Cd3(C4O4)2(OH)2 [C2, monoclinic]; ML-r2SCAN+rVV10; mh 3.23 m_e
PbGe2F8 [C2/m, monoclinic]; ML-r2SCAN and r2SCAN+rVV10; ε_inf 2.79
interface of In0.4375Al0.5625As0.375Sb0.625 with GaP, pseudomorphic on GaSb(001); ML-HSE06 with spin–orbit coupling (remark: this method failed a lab check); ΔEc (GaP relative to In0.4375Al0.5625As0.375Sb0.625) -0.71 eV
amorphous 53.8Y2O3–46.2PbO (mol%); ML-DFT (r2SCAN) (remark: a learned potential made the glass); static dielectric constant ε0 19.6
P63mc AlN(10-10) on C2221 Y3TaO7(110); ML-r2SCAN+rVV10 (remark: this method failed a lab check); interface separation energy 2.19 J/m2
MoO(As2O7) [C2/m, monoclinic]; ML-hybrid DFT (HSE06); estimated energy gap 3.23 eV
Sc6Ta3C6Se2Br [P63/mmc], (0001) surface; ML-DFT (r2SCAN); work function Φ 4.18 eV
Mg2SnGeP4 [I-4], (110) surface; ML-DFT (r2SCAN); E_surf 0.84 J/m2
interface of PbTiO3 with BaxPb1−xHfO3 (x = 0.5), pseudomorphic on PbSnO3(001); an ML model of a dielectric-dependent hybrid with spin–orbit coupling (remark: this method failed a lab check); ΔEc (Ba0.5Pb0.5HfO3 relative to PbTiO3) 1.38 eV
ordered Cs0.5Rb1.5Te [P-4m2, tetragonal]; ML-r2SCAN+rVV10; K0 12.6 GPa
ordered Mg0.25Cd0.25Zn0.5Se [I-42m, tetragonal], substitutional Ni impurity at the Mg site, in the growth that favours it most; ML-r2SCAN+rVV10 with HSE06 band edges (remark: further charges may be stable); defect formation energy at mid-gap 0.47 eV
Sc5Si3–3C-SiC(110) interface; ML-DFT (r2SCAN); γ_int 1.81 J/m2